Machine-learning estimates, not calculations

According to ML-r2SCAN+rVV10, the Fd-3m Fe3O4(100)/Fm-3m Pt(100) interface has an ideal work of separation (W_sep) of 3.08 J/m2.